monoclinic Ga₈Ni₅Te₈Pt₃₅ (space group C2/m); ML-r2SCAN meta-GGA; rms Fermi velocity: 2.93 ×10⁵ m/s
tetragonal PdGaSi (space group P4₂nm); ML-r2SCAN meta-GGA; rms Fermi velocity: 9.3 ×10⁵ m/s
orthorhombic AgSAu₂ (space group Cmcm); ML-r2SCAN meta-GGA; rms Fermi velocity: 6.18 ×10⁵ m/s
tetragonal AuPt₃La (space group I4mm); ML-r2SCAN meta-GGA; rms Fermi velocity: 4.59 ×10⁵ m/s
monoclinic GaAu₄Y (space group P2/m); ML-r2SCAN meta-GGA; rms Fermi velocity: 7.81 ×10⁵ m/s
tetragonal Ru₂MgCe₂ (space group P4/mbm); ML-r2SCAN meta-GGA; rms Fermi velocity: 1.97 ×10⁵ m/s
monoclinic Bi₅Co₂Y₄ (space group P2/m); ML-r2SCAN meta-GGA; rms Fermi velocity: 5.26 ×10⁵ m/s
orthorhombic Pd₃Bi₄Ag₃Al₂Sc₁₂ (space group Pnma); ML-r2SCAN meta-GGA; rms Fermi velocity: 2.14 ×10⁵ m/s
Tb5Ag3PS11 (space group Pmn21); ML-r2SCAN meta-GGA; rms Fermi velocity: 4.51 ×10⁵ m/s
cubic RuFeTiSe (space group F-43m); ML-r2SCAN meta-GGA; rms Fermi velocity: 2.20 ×10⁵ m/s
triclinic Ni₁₆Cr₇MnTe₈ (space group P1); ML-r2SCAN meta-GGA; rms Fermi velocity: 1.55 ×10⁵ m/s
Lu3Pd2Zn9 (space group Immm); ML-r2SCAN meta-GGA; rms Fermi velocity: 5.06 ×10⁵ m/s
orthorhombic AuPt₃La₄ (space group Pmm2); ML-r2SCAN meta-GGA; rms Fermi velocity: 5.34 ×10⁵ m/s
Sc3Au2Al4 (space group C2/m); ML-r2SCAN meta-GGA; rms Fermi velocity: 4.09 ×10⁵ m/s
orthorhombic Zn₂AuMg₂ (space group Ibam); ML-r2SCAN meta-GGA; rms Fermi velocity: 8.9 ×10⁵ m/s
monoclinic CaLu₃ (space group C2/m); ML-r2SCAN meta-GGA; rms Fermi velocity: 2.67 ×10⁵ m/s